Rough figures, taken from calculations and perturbed at random

approximate DFT-HSE06 gives the S-vacancy pair (S_{O}–V_{O}) in baddeleyite-type HfO2 (remark: S_O–v_O(+6) is lower with its parts further apart; S_O–v_O(+6) has rearranged away from the named sites; S_O–v_O(+6) may not be converged; the host may rearrange around S_O–v_O(+6); a level of S_O–v_O may be missing) a transition level above valence band (+6/+4) of 0.56 eV.